These calculated values have been blurred a little, so none is exact

crystal  symmetry  case  functional  remark  result
m-zirconia  -  Cl substitutional on O adjacent to a C substitutional on O (Cl_O–C_O)  approximate HSE06  the host may rearrange around C_O–Cl_O(+7); C_O–Cl_O(+7) may not be converged; C_O(+6) may not be converged; the host may rearrange around Cl_O(+3); a level of C_O–Cl_O may be missing  binding energy (positive if they attract) (Fermi level at the host's own trapped hole's level) -1.21 eV
4H-silicon carbide  -  As substitutional on Si adjacent to an As substitutional on Si (As_Si–As_Si)  approximate HSE06  -  binding energy (positive if they attract) (As_Si(+1) + As_Si(+1) → As_Si–As_Si(+2)) -0.57 eV
wurtzite GaN  P63mc  As on N's site next to C on Ga's site  approximate HSE06  As_N–C_Ga(+5) may not be converged; As_N–C_Ga can rearrange into a lower defect  transition level above valence band (+5/+3) 0.09 eV
monoclinic HZO  Pc, No. 7  Si substitutional on Hf adjacent to a La substitutional on Zr (Si_Hf–La_Zr), long-range-ordered alloy  approximate HSE06  the host may rearrange around La_Zr–Si_Hf(+2); the host may rearrange around La_Zr(+1)  binding energy (positive if they attract) (La_Zr(+1) + Si_Hf(+1) → La_Zr–Si_Hf(+2)) 0.71 eV
tetragonal tin dioxide  P42/mnm, No. 136  migration of the Co interstitial, rutile, 2+ charge state, unpaired electrons: 3  approximate HSE06  -  migration barrier (along [0 0 1]) 0.36 eV
diamond cubic Si  Fd-3m  Sb on Si's site next to interstitial H  approximate HSE06  -  binding energy (positive if they attract) (Sb_Si(+1) + H_i(+1) → Sb_Si–H_i(+2)) -0.77 eV
rhombohedral lanthanum aluminate  -  interstitial H adjacent to interstitial H (H_i–H_i)  approximate HSE06  -  binding energy (positive if they attract) (H_i(+1) + H_i(+1) → H_i–H_i(+2)) 0.2 eV
cubic boron arsenide  F-43m, No. 216  migration of the Mg interstitial, zinc-blende, 2+ charge state  approximate r2SCAN  -  migration barrier (in all three dimensions) 1.85 eV
α-quartz silica  -  O self-interstitial adjacent to a Sn substitutional on Si (O_i–Sn_Si)  approximate HSE06  -  transition level below conduction band (+1/0) 5.98 eV
2H-WSe2  P63/mmc  O on Se's site next to Re on W's site  approximate HSE06  the donor level of Re_W is probably too deep  binding energy (positive if they attract) (Fermi level at the conduction band's bottom) -0.5 eV
alpha-Al2O3  R-3c  Si on Al's site next to a vacancy of Al  approximate HSE06  Si_Al–v_Al can rearrange into a lower defect; v_Al can rearrange into a lower defect  binding energy (positive if they attract) (Si_Al(+1) + v_Al(0) → Si_Al–v_Al(+1)) 0.58 eV
baddeleyite-type hafnium oxide  -  interstitial F adjacent to an Y substitutional on Hf (F_i–Y_Hf)  approximate HSE06  Y_Hf–F_i(+1) can rearrange into a lower defect; Y_Hf–F_i(+1) is lower with its parts further apart; the host may rearrange around Y_Hf–F_i(+1); a lower state of Y_Hf–F_i(+1) may be missing; Y_Hf–F_i(0) can rearrange into a lower defect; the host may rearrange around Y_Hf–F_i(0); Y_Hf–F_i can rearrange into a lower defect  transition level below conduction band (+1/0) 4.84 eV
monoclinic gallium oxide  -  Mg substitutional on Ga adjacent to an In substitutional on Ga (Mg_Ga–In_Ga)  approximate HSE06  -  binding energy (positive if they attract) (Fermi level at the conduction band's bottom) -0.2 eV
cubic carbon  Fd-3m, No. 227  C self-interstitial adjacent to substitutional B (C_i–B_C)  approximate HSE06  -  transition level above valence band (+1/0) 2.2 eV
diamond-cubic germanium  Fd-3m, No. 227  substitutional Si adjacent to substitutional Al (Si_Ge–Al_Ge)  approximate HSE06  -  binding energy (positive if they attract) (between neutral defects) 0.33 eV